Estimates, from a fitted model

# ML-estimated transverse sound speed [km/s]; ML-estimated thermal conductivity κ [W/(m K)]
HfN0.748Ga0.187 | 3.1, 12.0
Cd2SiS4 | 2.2, 1.60
SCl4 | 1.4, 1.33
Ag0.75Cu0.25 | 1.8, 343
TeH4 | 1.2, 3.68
Ga0.77In0.23As0.3Sb0.7 (F-43m) | 2.4, 5.5
Ba2MgN2 | 2.1, 1.48
NaCu2SbS4 | 2.2, 1.71
Ag2S0.96O0.04 | 1.2, 0.360